{"formula": "film of P6₃/mmc NiSb(10-11) on Pm-3m ScPd₃(100), fit 2", "xc": "ML-r2SCAN+rVV10", "contact potential [eV]": -0.1}
{"formula": "AgBeSb", "sg": "Aem2", "xc": "ML-r2SCAN", "mean interband ε2 from 800 to 2500 nm": 6}
{"formula": "dimagnesium stannide", "sg": "Cmcm", "xc": "ML-r2SCAN", "longitudinal sound speed [km/s]": 4.2}
{"formula": "CuGaTeS", "sg": "Cc", "xc": "ML-HSE06", "electronic polarisability [Å³ per formula unit]": 15}
{"formula": "Y₃Si", "sg": "P6₃/mmc", "xc": "ML-r2SCAN", "reflectance (450 nm) [%]": 46}
{"formula": "(H₅O₂)(BF₄)", "sg": "P2₁/c", "xc": "ML-r2SCAN+rVV10 shifted to the HSE06 gap", "birefringence at long wavelengths": 0.018}
{"formula": "RbLiMnO₂", "sg": "P2₁", "xc": "ML-r2SCAN+U", "largest atomic moment [μB]": 4}
{"formula": "Y₂PRh₃Ge₃", "sg": "Amm2", "xc": "ML-r2SCAN", "interband ε2 (0.75 eV)": 33}
{"formula": "MoPd2Pt3", "sg": "Cmmm", "xc": "ML-r2SCAN", "absorption of a small sphere in water (400 to 700 nm) [μm²/μm³]": 7.8}
{"formula": "BaIn₂Te₂Se₂", "sg": "Cccm", "xc": "ML-r2SCAN+rVV10 and r2SCAN", "hole Frohlich coupling": 1.5}
{"formula": "C₁₃H₁₄AgBrN₂O₄S₂", "sg": "P-1", "xc": "ML-HSE06", "predicted band gap with spin-orbit coupling [eV]": 3.6}
{"formula": "PdZnInGe₂", "sg": "I-4m2", "xc": "ML-r2SCAN", "reflectance (450 nm) [%]": 64}
{"formula": "Y₄Bi₅S₁₃", "sg": "Pbam", "xc": "ML-r2SCAN", "volume [Å³ per atom]": 25}
{"formula": "Ho3Mg2Al9Ni4", "sg": "Pm", "xc": "ML-r2SCAN", "reflectance (633 nm) [%]": 56}
{"formula": "Li₃CeB₁₂", "sg": "Cmmm", "xc": "ML-r2SCAN", "mean sound speed [km/s]": 6.4}
{"formula": "Pd₂AgSn", "sg": "P4/mmm", "xc": "ML-r2SCAN", "interband ε2 (1.25 eV)": 13}
{"formula": "Cs₂Te₃", "sg": "Cmc2₁", "case": "F substituting for Te, in the growth regime where the defect forms most readily", "xc": "ML-r2SCAN+rVV10 with HSE06 band edges", "remark": "further charges may be stable", "formation energy with Fermi level at valence band top (charge +1) [eV]": 0.5}
{"formula": "Ba₂NiO₄", "sg": "I4/mmm", "xc": "ML-r2SCAN+U", "colour CIELAB (L*)": 51}
{"formula": "CaNi₄Mg₈", "sg": "I4/mmm", "xc": "ML-r2SCAN", "reflectance (dip in reflectance) [%]": 55}
{"formula": "NiRh₄Pt₄", "sg": "I4/mmm", "xc": "ML-r2SCAN", "Debye temperature [K]": 363}
{"formula": "Ba3RaH8", "sg": "P2/c", "case": "at 300 K", "xc": "ML-r2SCAN", "isochoric heat capacity [MJ/(m³ K)]": 1.3}
{"formula": "Na₅CuO₂Te", "sg": "P4/mmm", "xc": "ML-r2SCAN + spin-orbit coupling", "valence spin splitting coefficient α [eV Å]": 0.000}
{"formula": "NiIr₆Au", "sg": "P4/mmm", "xc": "ML-r2SCAN", "sunlight absorbed by an opaque piece [%]": 22}
{"formula": "Mg₃GaAs₃", "sg": "P2₁", "xc": "ML-r2SCAN", "predicted least direct gap [eV]": 1.2}